formula & symmetry & system & theory & remark & result \\
\hline
cubic GdZrTlSe4 & #227 & - & ML-r2SCAN & - & shear modulus 18.2 GPa \\
Hf2Al2NO & P-42c & - & ML-r2SCAN & - & shear modulus 84 GPa \\
NiGa on an AlGaN2(000-1) substrate & - & - & ML-r2SCAN with HSE06 band edges & this method failed a lab check & Ec − EF at the interface 1.77 eV \\
BeF2(10-10) (P3121)/ThOSe(001) (P4/nmm) junction & - & - & ML-r2SCAN+rVV10 & this method failed a lab check & interface separation energy 0.72 J/m² \\
WN(0001) (P-6m2)/FeNi3(100) (Pm-3m) junction & - & - & ML-r2SCAN+rVV10 & this method failed a lab check & interface separation energy 6.12 J/m² \\
triclinic Ba3Bi2O6 & #2 & - & ML-r2SCAN & - & me* 1.84 m₀ \\
Ni10Sn5P3 & P-1 & - & ML-r2SCAN & - & estimated bandgap 0.00 eV \\
tetragonal GaTc3Sn12 & #107 & - & ML-r2SCAN & - & bulk elastic modulus 88 GPa \\
monoclinic Ga3Al10O17 & #8 & (221)-oriented surface & ML-r2SCAN & - & γ_surf 1.18 J/m² \\
monoclinic ScGaAl2S6 & #15 & point defect Ge_S, in the growth that favours it most & ML-r2SCAN with HSE06 band edges & further charges may be stable & defect formation energy with EF halfway between the VBM and CBM 2.21 eV \\
amorphous Si81Ti19 oxynitride with 67% N & - & - & ML-r2SCAN+rVV10 & a learned potential made the glass & Young's modulus 179 GPa \\
amorphous Al2O3-B2O3-Li2O-SiO2 (molar ratio 61.1:13.9:10.2:14.8) & - & - & ML-r2SCAN+rVV10 & a learned potential made the glass & formation energy -3.03 eV atom⁻¹ \\
amorphous PbO-La2O3 (molar ratio 67.5:32.5) & - & - & ML-r2SCAN+rVV10 & a learned potential made the glass & Young's modulus 44.2 GPa \\
amorphous B2O3-HfO2 (molar ratio 40.8:59.2) & - & - & ML-r2SCAN & a learned potential made the glass & ε(0) 9.5 \\
Os(0001) on TiO2(101) (anatase structure) & - & - & ML-r2SCAN+rVV10 & this method failed a lab check & work of interfacial separation per unit area 1.16 J/m² \\
triclinic C17H15N2O3P & #2 & - & ML-r2SCAN+rVV10 & - & mh* 11.4 m₀ \\
orthorhombic HoFeN2 & #38 & Fe–Ho antisite pair, charge: 0 & ML-r2SCAN & - & formation energy of a pair of neighbouring anti-site defects 3.88 eV \\
Y7Ta2Ti7Si3As8 & Fm-3m & Ti and Y on each other's sites, charge: 0 & ML-r2SCAN & - & formation energy of a pair of neighbouring anti-site defects 1.24 eV \\
Al(100)/phosphorene monolayer contact & - & - & ML-r2SCAN+rVV10 with HSE06 band edges & this method failed a lab check & Ec − EF at the interface 0.45 eV \\
Tc2MnSc16 & R3m & neutral Mn vacancy, Mn-rich & ML-r2SCAN & - & formation energy E_f 1.05 eV \\
Cu alloyed with Ti (T = 750 K) & - & - & ML-r2SCAN & - & ΔG_seg at grain boundaries -0.43 eV \\
tetragonal Mg7Ir2Au2 & #121 & (102)-oriented surface & ML-r2SCAN & - & electron work function 3.80 eV \\
CaGe on a 3C-SiC(110) substrate & - & - & ML-r2SCAN & - & energy per unit interface area 1.93 J/m² \\
amorphous Si25Ge11Se44S20 & - & - & ML-HSE06 & a learned potential made the glass & estimated band gap excluding tail states 2.81 eV \\
rhombohedral Y3Sc3Ti3Al4 & #166 & (10-14)-oriented surface & ML-r2SCAN & - & electron work function 3.33 eV \\
monoclinic LiPb3SeO9 & #15 & - & ML-HSE06 & - & estimated bandgap 0.09 eV \\
cubic BaCu4In & #216 & - & ML-r2SCAN & - & resistivity ρ at 300 K 38.3 μΩ cm \\
amorphous Se65Te35 & - & - & ML-r2SCAN & a learned potential made the glass & ε(0) 19.2 \\
Nb & Im-3m & dilute Hf solute & ML-r2SCAN & - & ΔH_sol (elemental solute reference) 0.28 eV \\
monoclinic ScMn2Cr4Ga2Si4 & #10 & (001)-oriented surface & ML-r2SCAN & - & electron work function 4.21 eV \\
monolayer InSe on VTe2 & - & - & ML-r2SCAN+rVV10 with HSE06 band edges & this method failed a lab check & Ec − EF at the interface 0.78 eV \\
WNi4 on a Si(001) substrate, with S segregated at the interface & - & - & ML-r2SCAN & - & energy per unit interface area -0.35 J/m² \\